# Learned estimates of DFT results for real and hypothetical materials (not first-principles results)

Crystal; Theory; Remark; Static dielectric constant
amorphous Zn9S77Se14; ML-DFT-r2SCAN; a learned potential made the glass; 5.97
amorphous Zr81Ta11Si8 oxide; ML-DFT-r2SCAN; a learned potential made the glass; 21.6
amorphous Te₀.₄₁Sb₀.₂₇Si₀.₂₄As₀.₀₈; ML-DFT-r2SCAN; a learned potential made the glass; 22.2
a-Sr19.4Hf13.4Bi13.4O29.1N24.8; ML-DFT-r2SCAN; a learned potential made the glass; 18.5
amorphous Te62Se23Zr15 oxide; ML-DFT-r2SCAN; a learned potential made the glass; 18.3
amorphous Ge₀.₄₄Ga₀.₃₇Si₀.₁₉O₁.₈₁; ML-DFT-r2SCAN; a learned potential made the glass; 7.18
amorphous Al₀.₄₅Si₀.₃₁Ti₀.₂₄O₁.₇₈; ML-DFT-r2SCAN; a learned potential made the glass; 8.7
amorphous aluminum calcium oxynitride (Al₀.₉₂Ca₀.₀₈O₀.₁₆₅N₀.₈₆₄); ML-DFT-r2SCAN; a learned potential made the glass; 10.5